Calculated results with some random noise added

- monoclinic hafnium oxide [No. 14], substitutional Nb on the Hf site next to substitutional Sn on the Hf site: approximate HSE06 pairing energy (positive means attraction) for neutral pair from neutral constituents -0.38 eV